Estimated by a model fitted to DFT

With ML-estimated hybrid DFT (HSE06), we obtain for lanthanum at the tungsten position neighboring arsenic at the tungsten position in 2H-WSe2 (P6_3/mmc) an association energy (positive means attraction) for (As_W-La_W)′ from As_W′ + La_W^× of 0.68 eV.

Calculations on Te on S's site next to interstitial K in zinc-blende ZnS (F-43m) with ML-hybrid DFT (HSE06) yield an association energy (positive means attraction) for EF at midgap of 0.19 eV.

Calculations on yttrium at the zirconium position neighboring sulfur at the oxygen position in zircon (ZrSiO4) with estimated hybrid DFT (HSE06) yield an association energy (positive means attraction) for (S_O-Y_Zr)^••• from S_O^•••• + Y_Zr′ of 1.64 eV.

Calculations on In on Si's site next to Sc on Si's site in zinc-blende SiGe (F-43m) (an ordered alloy) with ML-predicted hybrid DFT (HSE06) yield an association energy (positive means attraction) for EF at the CBM of -0.34 eV.

Calculations on a hydrogen interstitial neighboring a fluorine interstitial in cubic diamond (C) with estimated hybrid DFT (HSE06) yield an association energy (positive means attraction) for (F_i-H_i)^× from F_i′ + H_i^• of 2.63 eV.

Calculations on an oxygen vacancy neighboring cadmium at the aluminum position in theta-Al2O3 with ML-hybrid DFT (HSE06) yield an association energy (positive means attraction) for (Cd_Al-V_O)′ from Cd_Al′ + V_O^× of 1.4 eV.

Calculations on Si on Sr's site next to a vacancy of Sr in tetragonal SrTiO3 (I4/mcm) with surrogate hybrid DFT (HSE06) yield an association energy (positive means attraction) for (Si_Sr-V_Sr)′′ from Si_Sr^× + V_Sr′′ of 0.1 eV.

Calculations on a hydrogen interstitial neighboring manganese at the silicon position in sinoite (Si2N2O) with ML-estimated hybrid DFT (HSE06) yield an association energy (positive means attraction) for neutral defects of 3.51 eV.

Calculations on a hydrogen interstitial neighboring germanium at the silicon position in 4H-SiC with ML-hybrid DFT (HSE06) yield an association energy (positive means attraction) for neutral defects of 0.01 eV.

Calculations on a sodium interstitial neighboring arsenic at the nitrogen position in GaN with ML-predicted hybrid DFT (HSE06) yield an association energy (positive means attraction) for (As_N-Na_i)^•• from As_N^• + Na_i^• of -0.13 eV.

With ML-estimated hybrid DFT (HSE06), we obtain for an iron interstitial neighboring calcium at the titanium position in anatase (TiO2) an association energy (positive means attraction) for (Ca_Ti-Fe_i)^× from Ca_Ti′′ + Fe_i^•• of 0.6 eV.

With surrogate hybrid DFT (HSE06), we obtain for sodium at the hafnium position neighboring indium at the hafnium position in m-HfO2 an association energy (positive means attraction) for (In_Hf-Na_Hf)′ from In_Hf′ + Na_Hf^× of 0.63 eV.